A machine-learned model estimated all of the following values to approximate the stated functional; they are not calculations or measurements. Some random noise has been added.

In surrogate r2SCAN+rVV10, the relaxed film-substrate work of separation associated with an interface holding 1.4e15 Cl atoms per square centimetre between Ni(111) and Hf-terminated orthorhombic perovskite-structured SrHfO3(101) (remark: this method failed a lab check: a work of adhesion's change between two substrates) is 1.1 J/m².
At the surrogate DFT (r2SCAN) level, the relaxed separation energy per unit area for the Ni(001)/HfO2(101) (tetragonal zirconia type) stack with H at 2/3 monolayer coverage between the layers (remark: not checked against measurements) is about 0.6 J/m².
For a film of Tl(0001) on lithium niobate-structured LiTaO3(10-10) with N at 4.3 atoms per nm² at the interface (remark: this method failed a lab check: a work of adhesion's change between two substrates), surrogate r2SCAN+rVV10 gives the film-substrate work of separation (including relaxation, with the impurity remaining on the surface where it is more stable) as 0.3 J/m².
Q: What is the surrogate DFT (r2SCAN) separation energy per unit area (after relaxation, impurity kept on the side that minimizes the energy) for an overlayer of Pd(111) on A-type sesquioxide-structured La2O3(0001) with 13.1 Cl atoms per square nanometre at the buried interface (remark: not checked against measurements)? A: 1.3 J/m².
